Surrogate-model predictions for real and hypothetical materials (not calculations)

When B₁₄H₁₉NO (Pc, #7) is calculated with ML-r2SCAN+rVV10, the predicted band gap is 4.78 eV.
We ran ML-r2SCAN+U on CuZnO₃ (R3̄, #148) and found that its predicted band gap is 0.15 eV.
We ran ML-r²SCAN on Hf₂Co₈Sb₇Ir₁₅ (I4/mmm, #139) and found that its predicted band gap is 0.00 eV.
When FeSbN2At (P21/m) is calculated with ML-r2SCAN+rVV10, the predicted band gap is 0.33 eV.
We ran ML-r²SCAN on Na₆Ca₃CdSb₂O₁₂ (P1, #1) and found that its predicted band gap is 2.95 eV.
When Zr₆Pt₂Pb (I4/mcm, #140) is calculated with ML-GGA-PBEsol, the predicted band gap is 0.00 eV.
We ran ML-r²SCAN on CaNi₂F₆ (P3̄1m, #162) and found that its predicted band gap is 3.59 eV.
When Mo₂Ni₃B₅ (P6̄m2, #187) is calculated with ML-r²SCAN, the predicted band gap is 0.00 eV.
When fluorite-type radium fluoride is calculated with ML-r2SCAN+rVV10, the predicted band gap is 6.64 eV.
When Ba9Sn5Br16 (Pmn21) is calculated with ML-r2SCAN+rVV10, the predicted band gap is 0.20 eV.
When CuCo₂InS₄ (I4̄2m, #121) is calculated with ML-r2SCAN+rVV10, the predicted band gap is 0.71 eV.
We ran ML-r2SCAN+rVV10 on BaSc₂O₃(OH)₂·9H₂O (P1̄, #2) and found that its predicted band gap is 5.22 eV.
We ran ML-r2SCAN+rVV10 on NaMg₂AlSe₄ (Pc, #7) and found that its predicted band gap is 3.30 eV.
When GdSc₃TlBi₃O₄ (Pbcm, #57) is calculated with ML-r²SCAN, the predicted band gap is 0.00 eV.
When Ba₂InUS₆ (Pmmm, #47) is calculated with ML-r2SCAN+rVV10, the predicted band gap is 1.05 eV.
When VO2Se (C2/m) is calculated with ML-r2SCAN+U, the predicted band gap is 0.00 eV.